Estimated by a model fitted to DFT

bixbyite In2O3, nearest-neighbour pair of interstitial Na and an extra N atom between lattice sites by ML-HSE06 (remark: shallow levels aren't counted) -> transition level above valence band (+2/+1) 1.62 eV
antiferrodistortive SrTiO3, Re_Sr-Y_Ti pair by ML-HSE06 (remark: shallow levels aren't counted) -> transition level for +3/+2 relative to the VBM 1.3 eV
diamond, first-neighbour pair formed by Ag on the C sublattice and C at an interstitial site by surrogate HSE06 -> fixed-charge binding energy (q = -1) 4.54 eV
InGaZnO4 (space group P2/m), Ge_Ga-V_O complex, an ordered alloy by surrogate HSE06 -> fixed-charge binding energy (q = +3) -0.87 eV
rutile SnO2 (space group P42/mnm), complex of a Hf atom occupying a Sn site and a vacancy on the Sn site by ML-estimated HSE06 -> binding energy (positive if they attract) (Hf_Sn(0) + v_Sn(-4) → Hf_Sn–v_Sn(-4)) 0.9 eV
diamond-cubic Ge (space group Fd-3m), substitutional La on the Ge sublattice next to an O atom occupying a Ge site by ML-predicted HSE06 -> binding energy for La_Ge(-1) + O_Ge(+2) → La_Ge–O_Ge(+1) 2.36 eV
wurtzite AlN, Br_N-N_i complex by ML-HSE06 -> defect-pair binding energy for Br_N(0) + N_i(-1) → Br_N–N_i(-1) 2.43 eV
m-ZrO2, P on O's site next to Ta on Zr's site by ML-estimated HSE06 -> binding energy for E_F pinned at the conduction band's bottom 0.38 eV
HfZrO4 (space group Pc), first-neighbour pair formed by Co at an interstitial site and the W-on-Hf substitution, an ordered alloy by surrogate HSE06 -> energy released by the reaction W_Hf(+2) + Co_i(+1) → W_Hf–Co_i(+3) 0.11 eV
zinc-blende InP, single N interstitial and an extra Mn atom between lattice sites side by side by estimated HSE06 (remark: shallow levels aren't counted) -> energy of the +1/0 transition below the conduction band bottom 0.65 eV
fluorite CaF2, vacancy of F next to interstitial C by surrogate HSE06 (remark: shallow levels aren't counted) -> thermodynamic charge transition level (+1/0) from the valence band 5.3 eV
monoclinic HfO2 (space group P21/c), Si substituting for Hf directly beside the Ni_i defect by ML-HSE06 (remark: shallow levels aren't counted) -> ε(+1/0) − E_V 3.21 eV
α-quartz SiO2, Zn at a site normally held by Si directly beside Ga on the Si sublattice by ML-HSE06 -> binding energy (positive if they attract) (between neutral defects) 1.29 eV
silicon, substitutional bismuth on the silicon sublattice next to a chlorine interstitial by ML-HSE06 (remark: shallow levels aren't counted) -> +2/0 charge-state transition energy above the VBM 0.61 eV
ZnTe (space group F-43m), nearest-neighbour pair of one La atom in place of a host Zn atom and Ti occupying one Zn site by ML-HSE06 -> binding energy (positive if they attract) (La_Zn(+1) + Ti_Zn(+2) → La_Zn–Ti_Zn(+3)) -0.43 eV
zincite (ZnO), Nb substituting for Zn adjacent to an extra H atom between lattice sites by ML-predicted HSE06 (remark: shallow levels aren't counted) -> thermodynamic charge transition level (+2/0) from the valence band 2.48 eV
Si2N2O (space group Cmc21), vacant nitrogen site beside magnesium replacing a silicon atom by ML-predicted HSE06 (remark: shallow levels aren't counted) -> distance of the -1/-2 level below the conduction band 1.44 eV
ZrN (space group Fm-3m), interstitially diffusing B, rock-salt by ML-predicted r2SCAN -> migration energy 1.7 eV
corundum (Al2O3), complex of C substituting for O and a vacancy on the Al site by surrogate HSE06 (remark: shallow levels aren't counted) -> -1/-3 ionization level above the VBM 4.65 eV
beta-Si3N4, Nb on Si's site next to Zr on Si's site by ML-predicted HSE06 (remark: shallow levels aren't counted) -> energy of the -2/-3 transition below the conduction band bottom 0.28 eV
3C-SiC (space group F-43m), complex of the Cr interstitial and a single S atom replacing C at nearest-neighbour separation by ML-HSE06 (remark: shallow levels aren't counted) -> transition level above valence band (+4/+3) 0.21 eV
h-BN (space group P63/mmc), C atom occupying a B site paired with Si at a B site by surrogate HSE06 (remark: shallow levels aren't counted) -> 0/-1 thermodynamic level (from VBM) 4.79 eV
bulk 2H-WSe2, nearest-neighbor pair of substitutional Sr on the W sublattice and Al in place of one W atom by ML-HSE06 -> binding energy with the Fermi level at mid-gap 0.88 eV
β-Ga2O3, Sc on the Ga site paired with a Cr interstitial by ML-predicted HSE06 -> pair binding energy at total charge +2 0.08 eV
SnO, As_i, q = +3, tetragonal by estimated HSE06 -> migration barrier 1.16 eV
quartz-type GeO2, Mg_Ge substitutional defect paired with B substituting for Ge at nearest-neighbour distance by ML-predicted HSE06 -> binding energy evaluated at the host's own trapped hole's level 0.98 eV
rutile TiO2, Zr_Ti-N_i pair by ML-estimated HSE06 (remark: shallow levels aren't counted) -> transition level above valence band (+4/+3) 0.44 eV
Pt, La(Pt) diffusing via V(Pt), fcc by surrogate r2SCAN -> kinetic barrier to long-range diffusion 1.97 eV
cuprite Cu2O, Si on Cu's site next to Ti on Cu's site by ML-HSE06 -> pair binding energy at total charge 0 0.77 eV
BAs (space group F-43m), Ta migration by the vacancy mechanism, zinc-blende, on B's site, paired with a vacancy of B, charge +2 by ML-HSE06 -> migration enthalpy 3.88 eV
SiGe (space group F-43m), mobile interstitial Ta carrying total charge -1, ordered zinc-blende by estimated r2SCAN -> long-range migration barrier 2.04 eV
GaSb (space group F-43m), Be(i) with charge +2, zinc-blende by ML-predicted r2SCAN -> energy barrier for diffusion (excluding formation) 0.51 eV